Estimates from a network trained on simulations for materials that may not exist (not first-principles results).

We ran ML-r2SCAN+rVV10 on the (311) facet of gallium(III) arsenide (GaAs) in Fm-3m and found that its work function is 4.96 eV.
When scandium tellurate (Sc2TeO6) in P321 is calculated with ML-DFT (r2SCAN), the shear modulus is 74 GPa.
We ran ML-r2SCAN+rVV10 on amorphous Zn47Si24Nb23Sn6 oxide (remark: a learned potential made the glass) and found that its Young's modulus is 82 GPa.
When V2CoB2 in C2/m is calculated with ML-DFT (r2SCAN), the formation energy is -0.60 eV per atom.
When P-31m PbSb2O6(10-11) on F-43m InP(110), fit 2 is calculated with ML-r2SCAN+rVV10 with HSE06 band edges, the valence offset (film less substrate) is -1.46 eV.
When a substitutional N impurity at the O site (N_{O}) in B2 Ba2 Mg1 O6 in R-3m is calculated with ML-r2SCAN with HSE06 band edges (remark: further charges may be stable), the transition level above valence band (+1/0) is 0.80 eV.
We ran ML-r2SCAN+rVV10 on Tl8InSn3S12 in C2/c (temperature: 300) and found that its mean lattice thermal conductivity with one isotope of each element at 300 K by the Boltzmann equation in r2SCAN is 0.34 W/(m K).
We ran ML-DFT (r2SCAN) on Be6 C4 Si1 in R3m and found that its shear modulus is 199 GPa.